Properties predicted by machine learning for possibly hypothetical materials

AlCuHg$_2$Te$_4$ [Pmn2$_1$, No. 31] by ML-r2SCAN and r2SCAN+rVV10 => static dielectric constant κ 15
Pb4MgSeS4 [C2/m] by ML-r2SCAN+rVV10 => static dielectric constant κ 82
AuBWO6 [P-31c] by ML-r²SCAN => static dielectric constant κ 28
CaMg$_4$Te$_5$ [I$\bar{4}$, No. 82] by ML-r2SCAN and r2SCAN+rVV10 => static dielectric constant κ 7
GeO$_6$Ra$_2$Te [C222$_1$, No. 20] by ML-HSE => static dielectric constant κ 19
PdSO4 [Aea2] by ML-r²SCAN => static dielectric constant κ 5.2
InRuSbO6 [P42nm] by ML-r2SCANh => static dielectric constant κ 14
BO$_9$V$_3$ [C2/c, No. 15] by ML-r²SCAN => static dielectric constant κ 9
CoSnSbO6 [P42nm] by ML-r2SCAN+U, with HSE06's ε∞ => static dielectric constant κ 14
CrDyGeO$_5$ [Ia$\bar{3}$d, No. 230] by ML-PBEsol+U => static dielectric constant κ 13
AlAuS$_2$ [R$\bar{3}$m, No. 166] by ML-r²SCAN => static dielectric constant κ 10
MgSnO3 [R-3] by ML-HSE => static dielectric constant κ 10
C10H8CdCl2I2N2 [P21/c] by ML-r2SCAN and r2SCAN+rVV10 => static dielectric constant κ 4.9
CuO$_3$Sn [R3c, No. 161] by ML-r²SCAN => static dielectric constant κ 13
Zn2PtO4 [Imma] by ML-r²SCAN => static dielectric constant κ 11
CuInMo$_2$O$_8$ [C2/c, No. 15] by ML-r²SCAN => static dielectric constant κ 22